Estimates, from a fitted model

# ML-estimated formation enthalpy [eV/atom]
RbCuO3 | -0.86
Ho2Fe2WS8 | -1.28
Pr₀.₀₅Sm₀.₉₅CuO₂.₉₆₈ | -2.30
monoclinic N₅Pt₆ (P2₁/m, No. 11) | 0.32
Ti0.5Mo0.5C | -0.62
Na₃ScSe₃ | -1.51
C₀.₉Ge₀.₁Se₁.₉₂ | 0.44
HfAl2.44Zn0.56 | -0.44
YZr₂ | -0.06
BiO | -1.03
Eu₂I₉Rb₃ | -1.59
As₄In₁₃P₉ | -0.35
La₅Sn₃ | -0.79
Mg₃N₁₄Si₉ | -1.32
NaF2 | -1.92
CaO₂ | -2.26